Estimates, from a fitted model

For each compound: ML-estimated thermal conductivity [W/(m K)]; ML-estimated coefficient of linear thermal expansion [10⁻⁶/K]; ML-estimated Young modulus [GPa]; ML-estimated bulk modulus [GPa]; ML-estimated shear modulus μ [gigapascals]
LiBi(SiO3)2 = 2.00 11.0 107 70 43
Tm5(GeCu)2 = 6.6 12.8 112 79 44
Ca2.958Mn0.003Fe0.099Al1.94Si2.98Ge0.02O12 = 7.0 6.6 262 168 110
K8In2SiTe6S3 = 0.58 26.5 22.3 17.6 9
K2BaSnSe4 = 0.92 25.3 29.0 20.2 12
Na4CdAs2 = 1.63 26.6 31.3 24.6 13
NaBi(CrO4)2 = 1.59 14.8 69 67 27
Ti4.922Al0.8879Co0.0181Ge2.173 [P63/mcm] = 7.2 11.1 198 125 78